Estimated by a model fitted to DFT

Task: estimate the ML-predicted r²SCAN+rVV10 result for Cu3Au(111)/ZrN(001) (rock salt type) (remark: this method has passed no lab check, and failed one on pairs that react).
Answer: separation work 2.3 J/m²

Task: estimate the ML-predicted r²SCAN+rVV10 result for NbBO4(110)/Ta2O5(110).
Answer: ideal work of separation (W_sep) 0.8 J/m²

Q: What does ML-predicted r²SCAN+rVV10 give for P63/mmc Zr(0001) on F-43m AlSb(111)A (remark: this method failed a lab check: work of separation)?
A: The ideal work of separation (W_sep) is 2.4 J/m².

Task: estimate the ML-predicted r²SCAN+rVV10 result for AuSn4(001)/BAs(111)A (remark: this method failed a lab check: work of separation).
Answer: ideal work of separation (W_sep) 1.6 J/m²

Q: What does ML-predicted r²SCAN+rVV10 give for Fm-3m DyH2(110) on P-62m Pt2Ge(10-10)?
A: The ideal work of separation (W_sep) is 2.6 J/m².

Task: estimate the ML-predicted r²SCAN+rVV10 result for LaNi2(111)/Ra(110).
Answer: ideal work of separation (W_sep) 1 J/m²

Task: estimate the ML-predicted r²SCAN+rVV10 result for HoS(100)/LaPb3(110).
Answer: ideal work of separation (W_sep) 1 J/m²

Task: estimate the ML-predicted r²SCAN+rVV10 result for PtSe2(0001)/Ca4As2O(001) (remark: this method failed a lab check: work of separation).
Answer: ideal work of separation (W_sep) 0.7 J/m²